{"compound": "Mg₇AlTi₈N₁₆", "space_group": "R3̄m", "system": "neutral vacancy on the Mg sublattice, Mg-rich", "method": "ML-DFT (r2SCAN)", "defect formation energy [eV]": 2.42}